Approximate values from a learned model for real and hypothetical materials (not first-principles results)

Li4Sn3Sb4 in Immm, #71 by ML-r²SCAN+rVV10 => single-crystal elastic constant C44 16 GPa
Sr2IrSbN in P4/mmm by ML-r²SCAN+rVV10 => single-crystal elastic constant C44 26 GPa
Pt7SnSi2 in R-3m, #166 by ML-r²SCAN => single-crystal elastic constant C44 55 GPa
CaLa2O4 in Fd-3m, #227 by ML-r²SCAN => single-crystal elastic constant C44 43 GPa